Rough figures, taken from calculations and perturbed at random

Within approximate HSE06, a Mg-for-In substitution complexed with a Mo-for-In substitution in bixbyite In2O3 is found to have an E_bind for n-type limit, E_F = E_c (positive = bound) of 0.46 eV.
An O-for-C substitution complexed with a C monovacancy in beta-SiC was studied in approximate HSE06, where its E_bind for (O_C-V_C)²⁺ from O_C²⁺ + V_C⁰ (positive = bound) equals 1.17 eV.
Be on Ga's site next to Zn on Ga's site in zinc-blende GaAs (F-43m) was studied in approximate HSE06, where its E_bind for (Be_Ga-Zn_Ga)²⁻ from Be_Ga⁻ + Zn_Ga⁻ (positive = bound) equals 0.06 eV.
A Mo monovacancy complexed with the H interstitial in molybdenite (MoS2) (P6_3/mmc) was studied in approximate HSE06, where its E_bind for (V_Mo-H_i)²⁻ from V_Mo²⁻ + H_i⁰ (positive = bound) equals 2.13 eV.
Li on Al's site next to a vacancy of N in wurtzite AlN (P63mc) was studied in approximate HSE06, where its E_bind for (Li_Al-V_N)²⁺ from Li_Al⁰ + V_N²⁺ (positive = bound) equals 2.86 eV.
As on Si's site next to As on Si's site in α-quartz SiO2 (P3221) was studied in approximate HSE06, where its E_bind for (As_Si-As_Si)²⁺ from As_Si⁺ + As_Si⁺ (positive = bound) equals -0.95 eV.
A Ba-for-Hf substitution complexed with the Cu interstitial in m-HfO2 was studied in approximate HSE06, where its E_bind for (Ba_Hf-Cu_i)⁰ from Ba_Hf²⁻ + Cu_i²⁺ (positive = bound) equals 0.88 eV.
Within approximate HSE06, F on O's site next to F on O's site in wurtzite ZnO (P63mc) is found to have an E_bind for (F_O-F_O)²⁺ from F_O⁺ + F_O⁺ (positive = bound) of -0.14 eV.
Within approximate HSE06, Mg on Hf's site next to Sr on Hf's site in HfZrO4 (Pc) (an ordered alloy) (remark: the host may rearrange around Mg_Hf(0)) is found to have an E_bind for (Mg_Hf-Sr_Hf)⁰ from Mg_Hf⁰ + Sr_Hf⁰ (positive = bound) of 1.67 eV.
Within approximate HSE06, a B-for-Si substitution complexed with a C-for-Si substitution in beta-Si3N4 (remark: some electrons of B_Si–C_Si(-4) may be the host's own; B_Si–C_Si(-4) may not be converged) is found to have an E_bind for (B_Si-C_Si)⁴⁻ from B_Si⁻ + C_Si³⁻ (positive = bound) of -0.62 eV.
F on O's site next to interstitial O in alpha-Al2O3 (R-3c) was studied in approximate HSE06 (remark: F_O–O_i(0) has rearranged away from the named sites), where its E_bind for neutral pair from neutral constituents (positive = bound) equals 5.18 eV.
Within approximate HSE06, a Zr-for-Ga substitution complexed with the O self-interstitial in beta-Ga2O3 (C2/m) is found to have an E_bind for (Zr_Ga-O_i)²⁺ from Zr_Ga⁺ + O_i⁺ (positive = bound) of -0.02 eV.
Within approximate HSE06, a Be-for-B substitution complexed with a Si-for-B substitution in hexagonal BN is found to have an E_bind for E_F = E_v + E_g/2 (positive = bound) of 0.96 eV.
Within approximate HSE06, an As-for-N substitution complexed with a Mg-for-Ga substitution in gallium nitride (GaN) (remark: As_N–Mg_Ga can rearrange into a lower defect) is found to have an E_bind for (As_N-Mg_Ga)⁻ from As_N⁰ + Mg_Ga⁻ (positive = bound) of -0.54 eV.
Within approximate HSE06, P on a lattice site complexed with the H interstitial in cubic diamond (C) is found to have an E_bind for n-type limit, E_F = E_c (positive = bound) of 1.84 eV.
Within approximate HSE06, a La-for-Zr substitution complexed with a Sr-for-Zr substitution in monoclinic ZrO2 (remark: the host may rearrange around La_Zr–Sr_Zr(0); the host may rearrange around Sr_Zr(0)) is found to have an E_bind for (La_Zr-Sr_Zr)⁰ from La_Zr⁰ + Sr_Zr⁰ (positive = bound) of 0.84 eV.